Machine-learning estimates, not calculations

monoclinic HfO2 (P21/c), C on O's site next to P on Hf's site / ML-predicted hybrid DFT (HSE06) (remark: shallow levels aren't counted) / (7+/5+) defect level below the bottom of the conduction band: 4.32 eV
wurtzite ZnO (P6<sub>3</sub>mc), gallium hopping between interstitial positions, q=+1 / ML-hybrid DFT (HSE06) / migration barrier: 0.87 eV
alpha-quartz GeO<sub>2</sub> (P3<sub>1</sub>21), Mg<sub>Ge</sub>–Al<sub>Ge</sub> center / ML-predicted hybrid DFT (HSE06) / pair binding energy (Fermi level at the conduction band minimum, energy released on pairing): -1.64 eV
ZrHfO<sub>4</sub> (Pc), Hf<sub>i</sub>–Y<sub>Hf</sub> center, long-range-ordered alloy / ML-predicted hybrid DFT (HSE06) / pair binding energy (Y<sub>Hf</sub>[-] + Hf<sub>i</sub>[2+] -> (Y<sub>Hf</sub>-Hf<sub>i</sub>)[+], energy released on pairing): 0.59 eV
4H-SiC (P63mc), Si on C's site next to interstitial Cl / surrogate hybrid DFT (HSE06) / pair binding energy (Si<sub>C</sub>[+] + Cl<sub>i</sub>[+] -> (Si<sub>C</sub>-Cl<sub>i</sub>)[2+], energy released on pairing): 0.7 eV
Si<sub>2</sub>N<sub>2</sub>O (Cmc2<sub>1</sub>), C<sub>i</sub>–Ta<sub>Si</sub> center / ML-predicted hybrid DFT (HSE06) (remark: shallow levels aren't counted) / (2+/+) defect level above the top of the valence band: 1.03 eV
wurtzite AlN, vanadium interstitial paired with a chromium interstitial / ML-predicted hybrid DFT (HSE06) (remark: shallow levels aren't counted) / (+/0) defect level above the top of the valence band: 4.26 eV
monoclinic ZrO2 (P21/c), Si on O's site next to Y on Zr's site / ML-hybrid DFT (HSE06) (remark: shallow levels aren't counted) / (2-/3-) defect level above the top of the valence band: 3.7 eV
monoclinic Ga<sub>2</sub>O<sub>3</sub>, Ni<sub>i</sub>–Li<sub>i</sub> center / ML-predicted hybrid DFT (HSE06) / pair binding energy (Fermi level at the host's own trapped hole's level, energy released on pairing): -0.63 eV
c-BN, Fe<sub>i</sub>–Cl<sub>i</sub> center / ML-estimated hybrid DFT (HSE06) (remark: shallow levels aren't counted) / (0/-) defect level above the top of the valence band: 4.91 eV
HfSiO<sub>4</sub> (I4<sub>1</sub>/amd), Ti<sub>Hf</sub>–Sr<sub>Si</sub> center / ML-predicted hybrid DFT (HSE06) (remark: shallow levels aren't counted) / (2-/3-) defect level below the bottom of the conduction band: 2.36 eV
α-quartz SiO<sub>2</sub> (P3<sub>2</sub>21), N<sub>O</sub>–Ca<sub>Si</sub> center / ML-hybrid DFT (HSE06) (remark: shallow levels aren't counted) / (2+/+) defect level above the top of the valence band: 1.45 eV